Machine-learning estimates, not calculations

surrogate r²SCAN+rVV10 predicts that tetragonal tantalum arsenide (101) covered by trigonal platinum diselenide (0001) has a work of separation (WoS) of 0.9 J/m².

surrogate r²SCAN+rVV10 predicts that P4/nmm InBi(102) on Pmmn Cu3Al(100) has a work of separation (WoS) of 1.2 J/m².

surrogate r²SCAN+rVV10 predicts that monoclinic Lu2WO6 (001) covered by orthorhombic scandium(III) selenide (001) has a work of separation (WoS) of 1.5 J/m².

surrogate r²SCAN+rVV10 predicts that tetragonal calcium molybdate (001) covered by cubic YIr2 (100) (remark: this method failed a lab check: work of separation) has a work of separation (WoS) of 1.9 J/m².

surrogate r²SCAN+rVV10 gives 413 MAX phase AlTi4N3 (0001) covered by cubic Laves phase YRh2 (110) a work of separation (WoS) of 4.7 J/m².

surrogate r²SCAN+rVV10 predicts that Pnma BaI2(001) on Pnnm FeAs2(010) has a work of separation (WoS) of 0.4 J/m².

surrogate r²SCAN+rVV10 predicts that B2 NdHg (111) covered by face-centered cubic aluminum (100) has a work of separation (WoS) of 2 J/m².

surrogate r²SCAN+rVV10 gives cubic barium fluoride (111) covered by orthorhombic cadmium diphosphide (100) a work of separation (WoS) of 0.4 J/m².

surrogate r²SCAN+rVV10 gives orthorhombic silver thiophosphate (100) covered by tetragonal niobium tetratelluride (100) (remark: this method failed a lab check: work of separation) a work of separation (WoS) of 0.5 J/m².

surrogate r²SCAN+rVV10 gives Fm-3m TiN(100) on I41/amd BaCu2O2(001) (remark: this method failed a lab check: work of separation) a work of separation (WoS) of 1.3 J/m².

surrogate r²SCAN+rVV10 gives orthorhombic sodium tetrafluoroaluminate (010) covered by anticotunnite cesium sulfide (100) a work of separation (WoS) of 0.3 J/m².

surrogate r²SCAN+rVV10 gives B2 TbZn (100) covered by tetragonal tungsten monoboride (001) a work of separation (WoS) of 3.7 J/m².

surrogate r²SCAN+rVV10 gives orthorhombic Rb2P3 (111) covered by rhombohedral RbNdSe2 (0001) a work of separation (WoS) of 0.3 J/m².

surrogate r²SCAN+rVV10 gives Fddd TiSi2(111) on Fm-3m HoS(100) a work of separation (WoS) of 1.4 J/m².

surrogate r²SCAN+rVV10 gives body-centered cubic potassium (110) covered by orthorhombic SrSn (010) a work of separation (WoS) of 0.3 J/m².

surrogate r²SCAN+rVV10 predicts that hexagonal lithium peroxide (0001) covered by orthorhombic V3B4 (001) (remark: this method failed a lab check: work of separation) has a work of separation (WoS) of 4.4 J/m².